About these data: all values are estimated by a machine-learned model of the named method and are neither calculated nor measured. Some random noise has been added.

With ML-hybrid DFT (HSE06), the Eb (> 0 is attractive) for neutral pair from neutral constituents for the Ni–Nb complex (Ni_Ge–Nb_i) in Ge is 2.3 eV.
Density functional theory with ML-DFT (r2SCAN) puts the interfacial segregation energy (energy at the preferred interface site, taking the semiconductor interior as zero) for an interface between Cd and Si(111) containing the Pt_i defect (remark: an idealized interface) at -2.13 eV.
What does ML-hybrid DFT (HSE06) give for the Eb (energy released on pairing) for neutral pair from neutral constituents of a Cl–Pd defect pair (Cl_i–Pd_C) in diamond (C)? about 2.95 eV.
The entry for P on Si's site next to P on Si's site in zinc-blende SiGe (F-43m, an ordered alloy) records the ML-hybrid DFT (HSE06) binding energy for neutral defects (positive = bound) as 0.4 eV.
With ML-DFT (r2SCAN), the energy of segregation (dopant at the optimal interface site minus dopant in the semiconductor) for a single Ti interstitial at the boundary between Si(110) and a film of NiAl (CsCl type) (remark: an idealized interface) is -1.2 eV.
As for P occupying one Ge site sitting between the a-Ga$_{2}$O$_{3}$ film and the Ge(001) surface (remark: an idealized interface; a learned potential made the glass), the bulk-to-interface segregation energy with ML-DFT (r2SCAN) comes out at -0.9 eV.
Applied to an interface holding 11.3 B atoms per square nanometre between Au(111) and rutile-type RuO$_{2}$(101) (remark: not checked against measurements), ML-DFT (r2SCAN) gives the relaxed interfacial work of separation as about 1.3 J/m2.
Result for the S4V cluster in diamond cubic Si (Fd-3m), ML-hybrid DFT (HSE06) level, full dissociation energy (cost of separating the cluster into a vacancy and individual dopants, all neutral): about 10.9 eV.
Our ML-DFT (r2SCAN) estimate of the work of separation for the interface between Pd(111) and wolframite-type ZnWO$_{4}$(010) containing 5.1e14 Cl atoms per square centimetre (remark: not checked against measurements) is about 0.1 J/m2.
Using ML-r²SCAN+rVV10, we find that the relaxed work of separation for a layer of Cu(001) on a substrate of Ti-terminated aluminium diboride-type TiB$_{2}$(0001) with 13.9 O atoms per square nanometre sandwiched between them (remark: this method has passed no lab check, and failed one on pairs that react) is about 1.3 J/m2.
With ML-hybrid DFT (HSE06), the binding energy of the complex for neutral pair from neutral constituents (positive if bound) for the palladium–silver complex (Pd_In–Ag_In) in bixbyite indium(III) oxide is -0.2 eV.
For the relaxed separation energy per unit area for Cr(110) on scheelite-type PbWO$_{4}$(101) with 1.2e15 H atoms per square centimetre trapped beneath the film (remark: this method failed a lab check: a work of adhesion's change between two substrates), the ML-r²SCAN+rVV10 value is 0.3 J/m2.
Using ML-DFT (r2SCAN), we find that the segregation energy (minimum dopant energy over interface sites minus its energy within the semiconductor) for B substituting for Si at the interface between Yb$_{3}$Ge$_{5}$ (AlB2 type with ordered vacancies) and Si(111) (remark: an idealized interface) is -0.6 eV.
The ML-hybrid DFT (HSE06) total binding energy (neutral cluster relative to all its separate neutral parts, positive if bound) for the vacancy-dopant cluster S2Bi2V in diamond cubic Si (Fd-3m) is 9.5 eV.
The ML-hybrid DFT (HSE06) result for the pair binding energy (positive = bound) for neutral pair from neutral constituents of a Nb–Re defect pair (Nbᵢ–Re(Al)) in θ-aluminum oxide (C2/m) is 3.8 eV.
For a defect pair of Cu in an interstitial position and H at the C position (Cu$_\text{i}$–H$_\text{C}$) in 4H-silicon carbide (P6$_3$mc), the binding energy of the complex (energy cost of separating the pair) for neutral pair from neutral constituents at the ML-hybrid DFT (HSE06) level of theory is 4.3 eV.
For a vacancy with three B on neighbouring lattice sites in diamond cubic Si (Fd-3m) with O at an interstitial site attached, the interstitial trapping energy (energy before capture minus energy after, neutral charge states throughout) at the ML-hybrid DFT (HSE06) level of theory is about 2.2 eV.
System: the interface between Ag(111) and Ti-terminated 211 MAX-type Ti$_{2}$AlC(0001) containing 9.3e14 S atoms per square centimetre (remark: this method has passed no lab check, and failed one on pairs that react); functional: ML-r²SCAN+rVV10; relaxed work of separation (impurity left on the energetically preferred surface): about 1.0 J/m2.
